Properties predicted by machine learning for known or invented materials (not simulated directly).

| Crystal | Space group | Method | Formation energy from the elements [eV/atom] |
|---|---|---|---|
| Zr16Si3Sb21AsRh28 | P-62m, hexagonal | ML-DFT-r2SCAN | -0.84 |
| AgLaSe2 | Pna21, orthorhombic | ML-r2SCAN+rVV10 | -1.43 |
| La6Al4CoRh | P-3m1 | ML-DFT-r2SCAN | -0.39 |
| ordered VSn2.5Si0.5 | Pbam, orthorhombic | ML-DFT-r2SCAN | 0.05 |